Compound; Theory; Remark; Separation work [J m-2]
P63/mmc AuSn(10-11) on F-43m BP(110); ML-r2SCAN+rVV10; this method failed a lab check; 1.6
Mg(0001)/KTaO3(110); ML-r2SCAN+rVV10; this method failed a lab check; 1.0
CuMnAs(001)/V3S(110); ML-r2SCAN+rVV10; this method failed a lab check; 3.1
Rb2PtS2(011)/AlN(10-10); ML-r2SCAN+rVV10; this method failed a lab check; 0.7
InP(110)/hexagonal MoS2(0001); ML-r2SCAN+rVV10; this method failed a lab check; 0.3
TiC(100)/FeAs2(101); ML-r2SCAN+rVV10; this method failed a lab check; 2.1
C2/m As2Te3(001) on P2/c GdTaO4(001); ML-r2SCAN+rVV10; this method failed a lab check; 0.3
Pm-3m NiAl(110) on P63/mmc Nb(0001); ML-r2SCAN+rVV10; this method failed a lab check; 3.7
Li(110)/ScAl3(111); ML-r2SCAN+rVV10; this method failed a lab check; 1.6
Au(111)/Ni3C(01-12); ML-r2SCAN+rVV10; this method failed a lab check; 3.2
PdHg(110)/BaTe3(100); ML-r2SCAN+rVV10; this method failed a lab check; 1.0
CaMg2N2(10-11)/ScAl3N4(010) [wurtzite (11-20)]; ML-r2SCAN+rVV10; this method failed a lab check; 1.6
Pd2Si(11-21)/SrIn2P2(0001); ML-r2SCAN+rVV10; this method failed a lab check; 2.1
InSe(0001) (P-6m2)/Ge2Sb2Te5(0001); ML-r2SCAN+rVV10; this method failed a lab check; 0.2
Mg2GeO4(110)/SnSe(010) (Cmcm); ML-r2SCAN+rVV10; this method failed a lab check; 0.9
I-42d CuGaSe2(110) on R-3m GaGeTe(0001); ML-r2SCAN+rVV10; this method failed a lab check; 0.2